1. indium platinum nickel silicide (InPtNiSi2) [I-4m2]: ML-r2SCAN energy of the lowest plasmon mode 17.3 eV